Estimated by a model fitted to DFT

compound, method, remark, work of separation [J/m²]
NdPt2(110) (Fd-3m) deposited on LaGa2(0001) (P6/mmm), ML-r2SCAN+rVV10, -, 3.08
Nb3Au(110) (Pm-3n) deposited on CsPbBr3(110) (Pm-3m), ML-r2SCAN+rVV10, this method failed a lab check: work of separation, 1.64
Ca2PI(0001) (R-3m) deposited on CdS(0001)A (P6_3mc), ML-r2SCAN+rVV10, -, 1.06
MnGa(001) (P4/mmm) deposited on ZrOS(110) (P2_13), ML-r2SCAN+rVV10, this method failed a lab check: work of separation, 1.86